Surrogate-model predictions

crystal, system, method, remark, result
α-Al2O3, "nearest-neighbor pair of an extra, interstitial O atom and Sn at an Al site", surrogate HSE06, shallow levels aren't counted, +1/-1 level relative to the VBM 3.59 eV
c-BN, nearest-neighbor pair of zirconium replacing a boron atom and substitutional titanium on the boron sublattice, estimated HSE06, shallow levels aren't counted, transition level above valence band (+2/+1) 2.81 eV